Estimates for ideal, clean interfaces

Fm-3m Pd(100) on I4/mmm NbGa3(101)
functional: ML-predicted r2SCAN+rVV10
W_sep: 3.93 J/m²